Machine-learning estimates, not calculations

Q: What does surrogate HSE give for the (I_Si + Te_Si) complex in 4H-silicon carbide?
A: The pair binding energy for I_Si^{1+} + Te_Si^{2+} → (I_Si–Te_Si)^{3+} (energy released on pairing) is -0.61 eV.

Q: What does ML-estimated HSE give for the (Cl_O + Si_In) complex in cubic indium oxide?
A: The pair binding energy for Cl_O^{1+} + Si_In^{1+} → (Cl_O–Si_In)^{2+} (energy released on pairing) is -0.07 eV.

Task: estimate the estimated HSE result for Al on C's site next to vanadium (V, which isn't a vacancy) on C's site in C (Fd-3m).
Answer: pair binding energy for Al_C^{0} + vanadium_C^{1+} → (Al_C–vanadium_C)^{1+} (energy released on pairing) 1.47 eV

Task: estimate the ML-estimated HSE result for the (Sc_Ga + Si_O) complex in monoclinic gallium oxide.
Answer: pair binding energy for Sc_Ga^{0} + Si_O^{0} → (Sc_Ga–Si_O)^{0} (energy released on pairing) -0.25 eV

Q: What does estimated HSE give for the (As_N + S_N) complex in cubic boron nitride?
A: The pair binding energy for As_N^{1+} + S_N^{1+} → (As_N–S_N)^{2+} (energy released on pairing) is -0.68 eV.

Q: What does estimated HSE give for the (N_O + W_Zr) complex in m-zirconia?
A: The pair binding energy for N_O^{2+} + W_Zr^{2+} → (N_O–W_Zr)^{4+} (energy released on pairing) is -0.43 eV.

Task: estimate the surrogate HSE result for the (V_Ga + K_i) complex in gallium nitride.
Answer: pair binding energy for Fermi level at the valence band maximum (energy released on pairing) 0.58 eV

Task: estimate the estimated HSE result for the (Si_N + Ta_Si) complex in β-silicon nitride.
Answer: pair binding energy for Si_N^{1-} + Ta_Si^{0} → (Si_N–Ta_Si)^{1-} (energy released on pairing) 1.11 eV

Task: estimate the ML-predicted HSE result for the (Na_In + Na_In) complex in indium phosphide.
Answer: pair binding energy for neutral defects (energy released on pairing) 0.86 eV

Q: What does ML-estimated HSE give for the (Y_Hf + Li_i) complex in m-hafnium oxide?
A: The pair binding energy for neutral defects (energy released on pairing) is 5.28 eV.

Task: estimate the ML-HSE result for the (Lu_Al + Mg_Al) complex in α-alumina.
Answer: pair binding energy for Lu_Al^{0} + Mg_Al^{1-} → (Lu_Al–Mg_Al)^{1-} (energy released on pairing) 0.03 eV

Q: What does ML-estimated HSE give for the (C_O + N_O) complex in zinc oxide?
A: The pair binding energy for C_O^{0} + N_O^{1-} → (C_O–N_O)^{1-} (energy released on pairing) is 0.46 eV.

Q: What does ML-HSE give for the (W_Mo + Y_Mo) complex in 2H-molybdenum disulfide?
A: The pair binding energy for neutral defects (energy released on pairing) is -0.04 eV.

Q: What does surrogate HSE give for Fe on In's site next to Sc on Zn's site in InGaZnO4 (P2/m) (an ordered alloy)?
A: The pair binding energy for neutral defects (energy released on pairing) is 0.84 eV.

Q: What does ML-estimated HSE give for the (As_Ge + Co_Ge) complex in zincblende Si0.5Ge0.5 (F-43m) (an ordered alloy)?
A: The pair binding energy for neutral defects (energy released on pairing) is 0.83 eV.

Q: What does ML-predicted HSE give for the (Pd_Si + Pd_Si) complex in silicon?
A: The pair binding energy for Pd_Si^{0} + Pd_Si^{1+} → (Pd_Si–Pd_Si)^{1+} (energy released on pairing) is 1.19 eV.

Q: What does estimated HSE give for the (Mg_Ga + Na_i) complex in gallium arsenide?
A: The pair binding energy for Mg_Ga^{1-} + Na_i^{1+} → (Mg_Ga–Na_i)^{0} (energy released on pairing) is 0.39 eV.

Q: What does surrogate HSE give for the (Mg_Cu + Y_Cu) complex in cubic cuprous oxide (Pn-3m)?
A: The pair binding energy for Mg_Cu^{1+} + Y_Cu^{0} → (Mg_Cu–Y_Cu)^{1+} (energy released on pairing) is 0.69 eV.

Task: estimate the estimated HSE result for the (Ge_Zn + W_Zn) complex in cubic zinc sulfide.
Answer: pair binding energy for Ge_Zn^{0} + W_Zn^{1+} → (Ge_Zn–W_Zn)^{1+} (energy released on pairing) 0.36 eV

Task: estimate the estimated HSE result for the (P_Sn + H_i) complex in rutile tin dioxide.
Answer: pair binding energy for neutral defects (energy released on pairing) 0.13 eV

Q: What does surrogate HSE give for C on Ca's site next to Si on Ca's site in CaF2 (Fm-3m)?
A: The pair binding energy for neutral defects (energy released on pairing) is 3.21 eV.

Task: estimate the ML-HSE result for the (B_Al + Na_Al) complex in aluminum nitride.
Answer: pair binding energy for neutral defects (energy released on pairing) 0.9 eV